Machine-learning estimates, not calculations

Crystal  Method  Remark  Work of separation [J/m²]
CuPd(110) coating on Ta-ended tungsten carbide-type TaN(10−12)  ML-r2SCAN+rVV10  this method has passed no lab check, and failed one on pairs that react  4.12
P6/mmm YCo5(11-21)/P42/mnm IrO2(110) interface  ML-r2SCAN+rVV10  -  3.37
P4/mmm MnAl(001)/P4/mmm FePt(100) interface  ML-r2SCAN+rVV10  -  5.06
R-3m GaGeTe(0001)/Fm-3m MgS(100) interface  ML-r2SCAN+rVV10  -  0.29
Fm-3m Ir(110)/P-3m1 Rb2PtC2(10-10) interface  ML-r2SCAN+rVV10  this method failed a lab check: work of separation  0.85
P4/mbm Ta3B2(100)/P63/mmc Tc(10-11) interface  ML-r2SCAN+rVV10  -  5.83
F-43m ZnSe(100)/P42/ncm AuBr(001) interface  ML-r2SCAN+rVV10  -  0.3
Sc(0001) coating on Ta2C(0001)  ML-r2SCAN+rVV10  this method has passed no lab check, and failed one on pairs that react  4.12
R-3c Ti2O3(01-12)/R-3c NdAlO3(01-12) interface  ML-r2SCAN+rVV10  this method failed a lab check: work of separation  2.09
P4/nmm TaMoN(001)/Fm-3m ScS(100) interface  ML-r2SCAN+rVV10  -  1.03
Pm-3m SrTiO3(100)/Fm-3m CdF2(111) interface  ML-r2SCAN+rVV10  -  0.85
P63/mmc MnTe(10-12)/Fddd RuGa2(001) interface  ML-r2SCAN+rVV10  -  1.4